Estimated by a model fitted to DFT

Crystal, Symmetry, Case, Functional, Result
HfZrO4, Pc, "one Ge atom in place of a host Hf atom immediately neighbouring Cd substituting for Zr, an ordered alloy", ML-HSE06, "energy lowering upon pairing, Cd_Zr(0) + Ge_Hf(0) → Cd_Zr–Ge_Hf(0) 0.59 eV"
wurtzite BeO, -, nearest-neighbour configuration of an interstitial Li atom and the Na-on-Be substitution, estimated HSE06, binding energy (positive if they attract) (Fermi level at mid-gap) 1.05 eV
monoclinic HfO2, P21/c, nearest-neighbor pair of interstitial nitrogen and calcium in place of one hafnium atom, surrogate HSE06, binding energy for all-neutral constituents 3.77 eV
diamond-cubic Ge, Fd-3m, nearest-neighbor pair of a Cr atom at an interstitial site and a Te_Ge substitution, estimated HSE06, "energy lowering upon pairing, Te_Ge(+2) + Cr_i(0) + e⁻ → Te_Ge–Cr_i(+1) 0.49 eV"
wurtzite GaN, -, nearest-neighbour pair of the In_Ga substitutional defect and Ni at an interstitial site, estimated HSE06, charge-neutral pair binding energy 0.11 eV
zinc-blende InP, -, strontium substituting for indium beside substitutional carbon on the phosphorus sublattice, ML-predicted HSE06, binding energy (Fermi level at the conduction band's bottom) -0.21 eV
"In0.5Ga0.5As, with In and Ga in alternate (001) planes (the real alloy is mostly random)", -, Lu_In-Zn_Ga complex, ML-estimated HSE06, equilibrium binding energy at the valence band's top -0.02 eV
hexagonal La2O3, -, Sr on La's site next to interstitial Co, ML-estimated HSE06, "energy lowering upon pairing, Sr_La(-1) + Co_i(+1) → Sr_La–Co_i(0) 0.32 eV"
β-Si3N4, P63/m, nearest-neighbour configuration of the Ca-on-Si substitution and the N_i defect, ML-predicted HSE06, "energy lowering upon pairing, Ca_Si(-1) + N_i(+1) → Ca_Si–N_i(0) 2.29 eV"
4H-SiC, -, Mg_C-S_C complex, estimated HSE06, pair binding energy at total charge +2 0.64 eV
cuprite Cu2O, -, Mg on the Cu sublattice with one Ge atom in place of a host Cu atom as its nearest neighbour, surrogate HSE06, binding energy of the 0 complex 0.68 eV
β-Ga2O3, -, nearest-neighbor pair of a Cu_i interstitial and a Zn_Ga substitution, ML-estimated HSE06, binding energy with pair and constituents neutral 3.97 eV